A fitted model's guesses for real and hypothetical materials:

Within ML-r²SCAN, V2W15In2 (space group P4/mmm) is found to have a bulk modulus of 248 GPa.

Within ML-r²SCAN+rVV10, TiLiKSe3 (space group C2/c, monoclinic) is found to have a bulk modulus of 29.5 GPa.